melt-quenched amorphous (Ta2O5)0.695(BaO)0.305 / ML-r2SCAN+rVV10 (remark: a learned potential made the glass) / dens.: 7.27 g/cm3
melt-quenched amorphous (TiO2)0.828(SiO2)0.097(Ta2O5)0.038(Y2O3)0.038 / ML-r2SCAN+rVV10 (remark: a learned potential made the glass) / dens.: 4.24 g/cm3
melt-quenched amorphous (ZrO2)0.44(TiO2)0.3(SrO)0.26 / ML-r2SCAN+rVV10 (remark: a learned potential made the glass) / dens.: 4.70 g/cm3
amorphous Si85Ti15 oxynitride with 20% N / ML-r2SCAN+rVV10 (remark: a learned potential made the glass) / dens.: 2.60 g/cm3
amorphous Cu91Zr9 oxide / ML-r2SCAN+rVV10 (remark: a learned potential made the glass) / dens.: 5.70 g/cm3
amorphous Ta77Al15Ni8 / ML-r²SCAN (remark: a learned potential made the glass) / dens.: 14.27 g/cm3
melt-quenched amorphous (ZnO)0.601(In2O3)0.156(WO3)0.243 / ML-r2SCAN+rVV10 (remark: a learned potential made the glass) / dens.: 6.44 g/cm3
a-Cu65Y10P25 (at.%) / ML-r²SCAN (remark: a learned potential made the glass) / dens.: 6.79 g/cm3
a-Co75Hf18Ni5Si2 (at.%) / ML-r²SCAN (remark: a learned potential made the glass) / dens.: 10.54 g/cm3
melt-quenched amorphous (Nb2O5)0.444(ZrO2)0.413(P2O5)0.143 / ML-r2SCAN+rVV10 (remark: a learned potential made the glass) / dens.: 4.19 g/cm3
melt-quenched amorphous Ge48Se35S17 (at.%) / ML-r2SCAN+rVV10 (remark: a learned potential made the glass) / dens.: 4.37 g/cm3
melt-quenched amorphous (TeO2)0.82(SiO2)0.1(ZnO)0.08 / ML-r2SCAN+rVV10 (remark: a learned potential made the glass) / dens.: 5.31 g/cm3
amorphous Pt68Si13Hf11Ba8 oxide / ML-r2SCAN+rVV10 (remark: a learned potential made the glass) / dens.: 7.16 g/cm3
amorphous Fe84B12Ge4 / ML-r²SCAN (remark: a learned potential made the glass) / dens.: 7.49 g/cm3
a-Co73Cr6B14P7 (at.%) / ML-r²SCAN (remark: a learned potential made the glass) / dens.: 8.09 g/cm3
melt-quenched amorphous (ZrO2)0.358(SiO2)0.347(HfO2)0.242(Ta2O5)0.053 / ML-r2SCAN+rVV10 (remark: a learned potential made the glass) / dens.: 5.48 g/cm3
amorphous Nb72S28 oxide / ML-r2SCAN+rVV10 (remark: a learned potential made the glass) / dens.: 3.79 g/cm3
melt-quenched amorphous (HfO2)0.567(SrO)0.402(Y2O3)0.031 / ML-r2SCAN+rVV10 (remark: a learned potential made the glass) / dens.: 7.07 g/cm3
amorphous Ge32Fe32Hf21Ta15 oxide / ML-r2SCAN+rVV10 (remark: a learned potential made the glass) / dens.: 6.16 g/cm3
melt-quenched amorphous Hf0.88B0.12O0.89N0.7 / ML-r2SCAN+rVV10 (remark: a learned potential made the glass) / dens.: 9.41 g/cm3
melt-quenched amorphous Si5Sb38Te53Se4 (at.%) / ML-r2SCAN+rVV10 (remark: a learned potential made the glass) / dens.: 5.58 g/cm3
melt-quenched amorphous Ge4Se96 (at.%) / ML-r2SCAN+rVV10 (remark: a learned potential made the glass) / dens.: 4.18 g/cm3
amorphous Pt51In31Sn18 oxide / ML-r2SCAN+rVV10 (remark: a learned potential made the glass) / dens.: 7.47 g/cm3
melt-quenched amorphous Si42Te58 (at.%) / ML-r2SCAN+rVV10 (remark: a learned potential made the glass) / dens.: 4.20 g/cm3